Surrogate-model predictions for materials that may not exist (not first-principles results):

* monoclinic V2OS3 [P21/m], neutral vacant S site, S-rich: ML-r²SCAN E_form 1.12 eV